| Crystal | Symmetry | System | Theory | Remark | Result |
|---|---|---|---|---|---|
| CsAuF2I | I4/mmm | - | ML-r²SCAN+rVV10 | - | hole mass (in the ab plane) 0.277 m_e |
| Cl6 La1 Rb3 | P2_1/c | - | ML-r²SCAN+SOC | - | valence spin splitting 0.00 meV |
| AsZn2IrO8 | Cmmm | - | ML-r²SCAN | - | interband ε2 (0.5 eV) 7.9 |
| Au2 Sc1 Si2 Y1 | C2/m | - | ML-r²SCAN | - | absorption of a small sphere in water (700 to 1350 nm) 5.34 μm²/μm³ |
| As1 Hf1 Nb2 Pd15 Sc1 | P4/mmm | - | ML-r²SCAN | - | resistivity times mean free path along best axis 29.2 ×10⁻¹⁶ Ω m² |
| Ag2 S4 Sr3 | C2/m | 300 K | ML-r²SCAN+rVV10 | - | isochoric heat capacity 1.62 MJ/(m³ K) |
| TiOs on Ge(111) | - | - | ML-r²SCAN with HSE06 band edges | this method failed a lab check | hole barrier 0.15 eV |
| C15H16INO2S | P-1 | - | ML-HSE | - | estimated band gap with spin-orbit coupling 4.04 eV |